Surrogate-model predictions

Compound  System  Functional  Equilibrium binding energy at the conduction band's bottom [eV]
monoclinic HfO2  single I atom replacing O paired with one Sc atom in place of a host Hf atom at nearest-neighbour distance  estimated HSE06  0.45